# Predictions of a model fitted to DFT for real and hypothetical materials (not calculations)

ML-DFT (r2SCAN) run on tin lead carbide Sn2PbC [P6_3/mmc] finished: vibrational free energy (100 K) = 29 meV/atom
ML-r²SCAN+rVV10 run on rubidium lithium niobium sulfide Rb2LiNbS4 [P-1] finished: vibrational free energy (100 K) = 29 meV/atom
ML-DFT (r2SCAN) run on Ca15PtSn16O48 [P1] finished: vibrational free energy (100 K) = 62 meV/atom
ML-r²SCAN+U run on lithium chromium bromide Li2CrBr4 [C2/c] finished: vibrational free energy (100 K) = 21 meV/atom
ML-r²SCAN+rVV10 run on NiSe2O5 [C2/c] finished: vibrational free energy (100 K) = 65 meV/atom
ML-r²SCAN+rVV10 run on strontium bismuth oxide Sr5Bi2O2 [P4/mmm] finished: vibrational free energy (100 K) = 20 meV/atom
ML-r²SCAN+rVV10 run on Si6O3N6 [P6_3/m] finished: vibrational free energy (100 K) = 114 meV/atom
ML-DFT (r2SCAN) run on niobium oxide Nb6O [P-31c] finished: vibrational free energy (100 K) = 37 meV/atom
ML-DFT (r2SCAN) run on Y2Co2Ga [Immm] finished: vibrational free energy (100 K) = 22 meV/atom
ML-r²SCAN+rVV10 run on Si6SnBi3Se13 [Imma] finished: vibrational free energy (100 K) = 22 meV/atom
ML-DFT (r2SCAN) run on Sc6PuO12 [R-3] finished: vibrational free energy (100 K) = 66 meV/atom
ML-DFT (r2SCAN) run on W4Zn3CaSr8O24 [Fm-3m] finished: vibrational free energy (100 K) = 55 meV/atom
ML-r²SCAN+U run on niobium iron hafnium oxide Nb2FeHfO6 [R3] finished: vibrational free energy (100 K) = 61 meV/atom
ML-DFT (r2SCAN) run on PdCuY2SrF12 [P2_12_12] finished: vibrational free energy (100 K) = 44 meV/atom
ML-DFT (r2SCAN) run on calcium hafnium oxide Ca2Hf3O8 [C2/m] finished: vibrational free energy (100 K) = 61 meV/atom
ML-DFT (r2SCAN) run on NaGe [Cmcm] finished: vibrational free energy (100 K) = 17 meV/atom